Calculated results with some random noise added

Crystal, Space group, System, Functional, Remark, Result
zircon (ZrSiO4), -, lanthanum at a zirconium site, approximate HSE06, -, transition level above valence band (+1/0) 0.41 eV
TiO2, -, "Sn(i) carrying total charge +4, anatase", approximate r2SCAN, "In r2SCAN a form with the displaced host atom further from the guest, or the host further rearranged, lies up to 0.2 eV below the lowest compact form", energy barrier for diffusion (excluding formation) (in all three dimensions) 1.55 eV
baddeleyite-type HfO2, -, vacancy of O next to a vacancy of O, approximate HSE06, -, binding energy (attraction positive) for v_O(-1) + v_O(-1) → v_O–v_O(-2) 0.18 eV
GeO2, P42/mnm, "phosphorus migration by the interstitial mechanism, rutile, charge +3", approximate r2SCAN, -, diffusion barrier (in all three dimensions) 2.61 eV
LiTaO3, -, "interstitial Fe atom carrying total charge +3, rhombohedral, unpaired electrons: 5", approximate r2SCAN, "If the spin changes on the way, to 3 unpaired electrons, the barrier in r2SCAN could be as low as 2.51 eV", rate-limiting migration barrier (in all three dimensions) 2.84 eV
β-Ga2O3, -, one H atom in an interstitial position with Fe on the Ga sublattice as its nearest neighbour, approximate HSE06, -, binding energy (positive if they attract) (between neutral defects) 1.11 eV
Y2O3, -, "interstitial Ru atoms [+2], bixbyite", approximate r2SCAN, "At the highest saddle the closed shell isn't the lowest electronic state; If the spin changes on the way, to 2 unpaired electrons, the barrier in r2SCAN could be as low as 3.00 eV; If the spin changes on the way, to 2 unpaired electrons, the barrier in HSE06 could be as low as 3.08 eV; If the spin changes on the way, to 4 unpaired electrons, the barrier in r2SCAN in the smaller cell could be as low as 3.35 eV", rate-limiting migration barrier (in all three dimensions) 3.87 eV
rhombohedral LaAlO3, -, vacancy left by a missing La atom paired with one F atom in place of a host O atom at nearest-neighbour distance, approximate HSE06, -, (+1/0) level measured from the valence band maximum -0.21 eV
bulk hexagonal BN, -, one Mg atom in place of a host B atom as a nearest neighbour of one C atom in place of a host B atom, approximate HSE06, -, transition level above valence band (+1/0) 2.03 eV
C, -, "substitutional As on the C sublattice diffusing with a C vacancy carrying total charge -1, diamond-cubic", approximate HSE06, "r2SCAN's barrier changed by -0.77 eV from the smaller supercell to the larger, so it may not be converged in the cell's size", kinetic barrier to long-range diffusion (in all three dimensions) 8.38 eV
diamond cubic Si, Fd-3m, complex of S replacing a Si atom and Se at a Si site, approximate HSE06, -, transition level for +1/0 relative to the VBM 1.15 eV
wurtzite AlN, -, complex of yttrium substituting for aluminum and zinc replacing an aluminum atom, approximate HSE06, -, binding energy (positive if they attract) (Y_Al(0) + Zn_Al(-1) → Y_Al–Zn_Al(-1)) 0.02 eV